Machine-learning estimates, not calculations

{"formula": "polar orthorhombic HfO2", "case": "complex of a P_O substitution and scandium substituting for hafnium", "xc": "estimated HSE06", "stabilization energy of the pair in P_O(-1) + Sc_Hf(-1) → P_O–Sc_Hf(-2) [eV]": -0.17}